Surrogate-model predictions

{"compound": "hexagonal Ru (0001) grown on cubic HfN (100)", "method": "ML-estimated r2SCAN+rVV10", "work per unit area to separate the interface into two free surfaces [J m⁻²]": 3.46}
{"compound": "P-1 Nb2Se9(001) on R-3m KHoS2(10-14)", "method": "ML-estimated r2SCAN+rVV10", "work per unit area to separate the interface into two free surfaces [J m⁻²]": 0.38}
{"compound": "orthorhombic NiGe (001) grown on fcc Co (100)", "method": "ML-estimated r2SCAN+rVV10", "work per unit area to separate the interface into two free surfaces [J m⁻²]": 3.46}
{"compound": "orthorhombic Sr₃As₄ (110) grown on tetragonal ThOTe (001)", "method": "ML-estimated r2SCAN+rVV10", "work per unit area to separate the interface into two free surfaces [J m⁻²]": 0.46}